{"compound": "Sr3Sn3HgPd2Se4S7", "space_group": "P2_1/c, monoclinic", "method": "ML-r2SCAN", "Debye temperature [K]": 206}
{"compound": "YU2MgAu4", "space_group": "R-3m, rhombohedral", "method": "ML-r2SCAN", "Debye temperature [K]": 162}
{"compound": "Rh5IrSe8", "space_group": "P2/m, monoclinic", "method": "ML-r2SCAN", "Debye temperature [K]": 323}
{"compound": "RbCu3Se2", "space_group": "C2/m, monoclinic", "method": "ML-r2SCAN", "Debye temperature [K]": 208}
{"compound": "Pt4Ge3Ga", "space_group": "Pm, monoclinic", "method": "ML-r2SCAN", "Debye temperature [K]": 282}
{"compound": "Sm3Al3O4", "space_group": "I-43d, cubic", "method": "ML-r²SCAN+rVV10", "Debye temperature [K]": 379}
{"compound": "Rb2SrCr2O8", "space_group": "P1, triclinic", "method": "ML-r2SCAN", "Debye temperature [K]": 274}
{"compound": "BaPd2Au3", "space_group": "P6/mmm", "method": "ML-r2SCAN", "Debye temperature [K]": 215}
{"compound": "YLuGe2PdAu", "space_group": "I4mm, tetragonal", "method": "ML-r2SCAN", "Debye temperature [K]": 264}
{"compound": "LaTiSe3", "space_group": "Pnma, orthorhombic", "method": "ML-r2SCAN", "Debye temperature [K]": 291}
{"compound": "Ca10Bi4O3", "space_group": "I4/mmm, tetragonal", "method": "ML-r²SCAN+rVV10", "Debye temperature [K]": 270}
{"compound": "CuH10Sb4O16", "space_group": "P-1", "method": "ML-r²SCAN+rVV10", "Debye temperature [K]": 411}